A fitted model's guesses for known or invented materials

- BN in P63/mmc, no. 194, C on the N site (C_{N}): ML-HSE06 (remark: further charges may be stable) (0/−1) charge transition level above the VBM 2.34 eV
- ordered W0.5Mo0.5Se2 in P-3m1, no. 164, antisite Se on the Mo sublattice (Se_{Mo}): ML-HSE06 (remark: further charges may be stable) (0/−1) charge transition level above the VBM 0.71 eV
- Ge3N4 in P31c, Al on Ge's site: ML-HSE06 (remark: further charges may be stable) (0/−1) charge transition level above the VBM 0.75 eV
- Ca5Ga2Sb6 in Pbam, No. 55, Eu on the Sb site: ML-HSE06 (remark: further charges may be stable) (0/−1) charge transition level above the VBM 0.18 eV